ML estimates for known or invented materials.

## Cs3BP2 in C2/c
ML-r2SCAN+rVV10 results
remark: without LO-TO splitting
highest phonon wavenumber at q = 0 (without LO–TO splitting): 1153 cm^-1

## Ba4Mn3ZnPt4O12 in #12
ML-r²SCAN results
remark: without LO-TO splitting
highest phonon wavenumber at q = 0 (without LO–TO splitting): 667 cm^-1

## Li2CuGe4 in #216
ML-r²SCAN results
remark: without LO-TO splitting
highest phonon wavenumber at q = 0 (without LO–TO splitting): 334 cm^-1

## CoMnO2 in P1
ML-r2SCAN+U results
remark: without LO-TO splitting
highest phonon wavenumber at q = 0 (without LO–TO splitting): 568 cm^-1

## Hg3Te2Cl2 in I213
ML-r2SCAN+rVV10 results
remark: without LO-TO splitting
highest phonon wavenumber at q = 0 (without LO–TO splitting): 197 cm^-1

## CoAl7O12 in R-3
ML-r²SCAN results
remark: without LO-TO splitting
highest phonon wavenumber at q = 0 (without LO–TO splitting): 798 cm^-1

## Ga2Zr2O7 in #14
ML-HSE results
remark: without LO-TO splitting
highest phonon wavenumber at q = 0 (without LO–TO splitting): 903 cm^-1

## CdMoPb2O6 in #146
ML-r²SCAN results
remark: without LO-TO splitting
highest phonon wavenumber at q = 0 (without LO–TO splitting): 793 cm^-1